Machine-learning estimates, not calculations

α-Al2O3, Ga replacing an Al atom next to a N_i interstitial by ML-estimated HSE06 => binding energy with pair and constituents neutral 0.05 eV
zinc-blende SiGe, Sn replacing a Ge atom next to a vacancy on the Si site, an ordered alloy by ML-predicted HSE06 => complex binding energy for total charge -2 0.75 eV
2H-WSe2, nearest-neighbor pair of a vacancy on the Se site and As at a Se site by ML-predicted HSE06 => binding energy of the complex formed via As_Se(-1) + v_Se(0) → As_Se–v_Se(-1) 0.07 eV
wurtzite BeO, Cr on interstitial sites, q = 0 by ML-HSE06 => rate-limiting migration barrier 1.45 eV
wurtzite AlN in P63mc, substitutional Zn on the Al sublattice beside Cl replacing a N atom by surrogate HSE06 => binding energy (attraction positive) for Cl_N(+2) + Zn_Al(-1) → Cl_N–Zn_Al(+1) 1.75 eV
bixbyite In2O3 in Ia-3, single Se atom replacing O and P substituting for In side by side by ML-HSE06 (remark: shallow levels aren't counted) => energy of the +6/+4 transition above the valence band top 0.37 eV
monoclinic HfO2, complex of Al replacing a Hf atom and P in place of one O atom by surrogate HSE06 (remark: shallow levels aren't counted) => transition level above valence band (+2/-2) 3.01 eV
La2O3 in P-3m1, vacancy-mediated As diffusion, hexagonal, on O's site, paired with a vacancy of O, charge +1 by ML-estimated r2SCAN => migration barrier 1.97 eV
4H-SiC, Pt_Si-Si_C pair by ML-predicted HSE06 => binding energy with pair and constituents neutral 1.33 eV
β-Ga2O3, complex of Y at a site normally held by Ga and a single Cl interstitial at nearest-neighbour separation by ML-HSE06 => binding energy evaluated at mid-gap 0.28 eV
tetragonal SrTiO3 in I4/mcm, As_O-Na_Sr complex by surrogate HSE06 (remark: shallow levels aren't counted) => position of the +6/+4 level above the VBM 0.84 eV
alpha-quartz GeO2 in P3121, S_O substitutional defect next to N substituting for O by surrogate HSE06 => charge-conserving binding energy for N_O(0) + S_O(0) → N_O–S_O(0) 0.39 eV
monoclinic ZrO2 in P21/c, one Ba atom in place of a host Zr atom directly beside interstitial Co by estimated HSE06 (remark: shallow levels aren't counted) => +3/+2 level relative to the VBM 0.96 eV
β-Si3N4, complex of one C atom in place of a host N atom and one Li atom in an interstitial position at nearest-neighbour separation by estimated HSE06 => energy gain upon C_N(0) + Li_i(+1) → C_N–Li_i(+1) 0.07 eV
diamond cubic Si in Fd-3m, Sc_Si-Cr_i complex by surrogate HSE06 => binding energy of the 0 complex 0.86 eV
diamond-cubic Ge, S on Ge's site next to interstitial Co by ML-HSE06 => neutral binding energy 0.74 eV